formula; symmetry; system; functional; remark; ionization potential [eV]
erbium orthoaluminate; Pnma; (121)-oriented surface; ML-DFT-r2SCAN; 4f levels left out; 6.7
Ba₃MgO₄; Pmmm; (011)-oriented surface; ML-DFT-r2SCAN; -; 3.0